A fitted model's guesses for known or invented materials (not first-principles results)

ML-r2SCAN meta-GGA run on monoclinic Ba4Ga2Rh3O11 (P21/c, No. 14), neutral V(O), oxygen-rich environment finished: defect formation enthalpy ΔH_f = 3.11 eV
ML-r2SCAN meta-GGA run on orthorhombic In2Cu5AsSeS5 (Pmn21, No. 31), neutral V(Cu), copper-rich environment finished: defect formation enthalpy ΔH_f = 0.70 eV
ML-r2SCAN meta-GGA run on rhombohedral InGeO2 (R-3m, No. 166), neutral V(O), oxygen-rich environment finished: defect formation enthalpy ΔH_f = 3.63 eV
ML-r2SCAN meta-GGA run on orthorhombic Mn3SiSe5 (P2221, No. 17), neutral V(Si), silicon-rich environment finished: defect formation enthalpy ΔH_f = 2.71 eV
ML-r²SCAN+rVV10 run on Ag2MgSnTe4 (Cc), neutral Te vacancy, Te-rich finished: defect formation enthalpy ΔH_f = 1.55 eV
ML-r2SCAN meta-GGA run on cubic Mg3Cu3O (Fd-3m, No. 227), neutral V(O), oxygen-rich environment finished: defect formation enthalpy ΔH_f = 5.62 eV
ML-r2SCAN meta-GGA run on cubic Pd3AuN (Pm-3m, No. 221), neutral V(N), nitrogen-rich environment finished: defect formation enthalpy ΔH_f = 0.05 eV
ML-r2SCAN meta-GGA run on monoclinic Mg2CrNbSb4 (P2/m, No. 10), neutral V(Sb), antimony-rich environment finished: defect formation enthalpy ΔH_f = 1.66 eV
ML-r2SCAN meta-GGA run on GaAl2P3 (Cc), neutral P vacancy, P-rich finished: defect formation enthalpy ΔH_f = 4.32 eV
ML-r2SCAN meta-GGA run on orthorhombic ordered W0.75Mo0.25 (Cmcm, No. 63), neutral V(W), tungsten-rich environment finished: defect formation enthalpy ΔH_f = 3.47 eV
ML-r2SCAN meta-GGA run on orthorhombic MgFeON (Pca21, No. 29), neutral V(O), oxygen-rich environment finished: defect formation enthalpy ΔH_f = 5.11 eV
ML-HSE06 hybrid DFT run on zircon (ZrSiO4), neutral V(O), oxygen-rich environment finished: defect formation enthalpy ΔH_f = 5.94 eV